formula; method; remark; interlayer separation energy [J m⁻²]
bilayer MoZnTeO6; ML-r2SCAN+rVV10; this method failed a lab check; 0.539
2L-ScPS3; ML-r2SCAN+rVV10; this method failed a lab check; 0.244
bilayer MgHSe3; ML-r2SCAN+rVV10; this method failed a lab check; 0.253
bilayer SnI4O12; ML-r2SCAN+rVV10; this method failed a lab check; 0.732
bilayer SiTa2S6; ML-r2SCAN+rVV10; this method failed a lab check; 0.313
2L-PdSe2Cl2; ML-r2SCAN+rVV10; this method failed a lab check; 0.284
bilayer LuAgP2Se6; ML-r2SCAN+rVV10; this method failed a lab check; 0.256
bilayer LaSiTe3; ML-r2SCAN+rVV10; this method failed a lab check; 0.261